formula; symmetry; method; remark; result
PtW/amorphous ZrO2 interface, interfacial oxygen 4.5 nm⁻²; -; ML-DFT (r2SCAN); a learned potential made the glass; unrelaxed work of separation 3.1 J/m²
S3NiTa2GaAl2; Amm2, #38; ML-DFT (r2SCAN); -; bulk modulus 116 GPa
YLuTe3Mo2O14; Cmcm, #63; ML-r2SCAN+rVV10; -; predicted band gap 2.4 eV
HfNbAl3Si3; P4/mmm, #123; ML-DFT (r2SCAN); -; mean linear thermal expansion at 300 K 10 ppm/K